# Values estimated by a neural network for possibly hypothetical materials

formula & theory & interface dipole [eV] \\
\hline
cubic Ir(100)/4H SiC(11-20) & ML-r²SCAN+rVV10 & 0.55 \\
cubic CdSe(110)/tetragonal CuInSe2(110) & ML-r²SCAN+rVV10 & -0.06 \\
tetragonal MoSi2(001)/cubic LaAlO3(110) & ML-r²SCAN+rVV10 & 1.31 \\
cubic C(100)/tetragonal SnO(001) & ML-r²SCAN+rVV10 & 2.05 \\
cubic CaF2(110)/tetragonal Zn3P2(001) & ML-r²SCAN+rVV10 & -1.78 \\
rhombohedral ZnPdF6(11-20)/monoclinic La2Si2O7(001) & ML-r²SCAN+rVV10 & 1.70 \\
I41md NbP(103) on F-43m InP(110) & ML-r²SCAN+rVV10 & 0.47 \\
cubic NbN(100)/cubic InAs(110) & ML-r²SCAN+rVV10 & -1.45 \\
tetragonal ZnF2(100)/rhombohedral GaGeTe(0001) & ML-r²SCAN+rVV10 & 0.36 \\
cubic Pt(111)/orthorhombic LaGaO3(001) & ML-r²SCAN+rVV10 & 1.14 \\
cubic AlAs(100)/cubic C(111) & ML-r²SCAN+rVV10 & -0.83 \\
hexagonal La(0001)/rhombohedral Al2O3(0001) & ML-r²SCAN+rVV10 & 0.79 \\
cubic Rb2Se(110)/monoclinic BiVO4(11-1) & ML-r²SCAN+rVV10 & -0.90 \\
I4/mmm Tb2O2Te(103) on P-4m2 Si3Ge(112) [diamond structure (110)], fit 4 & ML-r²SCAN+rVV10 & -1.64 \\
orthorhombic FeAl3Si2(001)/SnSe(010) (Cmcm) & ML-r²SCAN+rVV10 & 0.62 \\
cubic KF(100)/rhombohedral Bi2Te2Se(0001) & ML-r²SCAN+rVV10 & -0.28 \\
cubic TmTl(110)/triclinic Te3SeO8(001) & ML-r²SCAN+rVV10 & -0.26 \\
tetragonal MgF2(101)/tetragonal ZrO2(001), coincidence cell 2 & ML-r²SCAN+rVV10 & -0.14 \\
rhombohedral CrCl3(0001)/hexagonal Sr3GaN3(0001) & ML-r²SCAN+rVV10 & 1.71 \\
cubic InAs(111)A/tetragonal SnO(001) & ML-r²SCAN+rVV10 & 0.34 \\
monoclinic Ca3V2O8(100)/orthorhombic SrH2(011) & ML-r²SCAN+rVV10 & 0.08 \\
orthorhombic CaTiO3(010)/monoclinic Nb2O5(100) & ML-r²SCAN+rVV10 & -1.30 \\
hexagonal AuSn(10-10)/cubic CoAl2O4(100) & ML-r²SCAN+rVV10 & -1.35 \\
rhombohedral Bi2GeTe4(0001)/monoclinic Te2O5(100) & ML-r²SCAN+rVV10 & -1.16 \\
orthorhombic BaCu2S2(001)/rhombohedral B6P(10-11), coincidence cell 3 & ML-r²SCAN+rVV10 & -1.17 \\
cubic SiGe(110)/orthorhombic AlTaO4(010) & ML-r²SCAN+rVV10 & 1.39 \\
Pnma LaRhO3(100) on Fm-3m AgBr(100), fit 2 & ML-r²SCAN+rVV10 & -0.15 \\
orthorhombic GdGaO3(001)/cubic RbAu(110) & ML-r²SCAN+rVV10 & 1.56 \\
Fm-3m HgF2(100) on Pnma BaI2(001) & ML-r²SCAN+rVV10 & 1.60 \\
cubic BaO(100)/hexagonal GaN(11-20), coincidence cell 2 & ML-r²SCAN+rVV10 & -3.26 \\
tetragonal AgInSe2(101)/monoclinic Ca3WO6(010) & ML-r²SCAN+rVV10 & 1.02 \\
rhombohedral Sr2NI(10-14)/orthorhombic BiNbO4(010) & ML-r²SCAN+rVV10 & 0.20 \\